Estimated by a model fitted to DFT

When C2/m Nb2Se(001) on R-3m RbPrSe2(10-11) is calculated with ML-r²SCAN+rVV10 (remark: this method failed a lab check: work of separation), the interfacial work of separation is 0.46 J/m2.

We ran ML-r²SCAN+rVV10 on TeO2 (100)/SnSe (111) [Cmcm] and found that its interfacial work of separation is 0.36 J/m2.